Output of a DFT surrogate for possibly hypothetical materials (not first-principles results):

compound  space group  theory  remark  result
Cs2RbF3  I4/mmm  ML-r²SCAN  -  phonon free energy Fph(298 K) -57 meV per atom
film of RhTe2 on Si(110)  -  ML-r2SCAN with HSE06 band edges  this method failed a lab check  p-type Schottky barrier height 0.57 eV
Ni8Cu4Sc2Y3Ba4Ge3  R-3m  ML-r²SCAN  -  V/N 20.5 Å3/atom
K2NaH3  Cmcm  ML-r2SCAN+rVV10  -  effective mass of electrons along the crystallographic c axis 0.67 m₀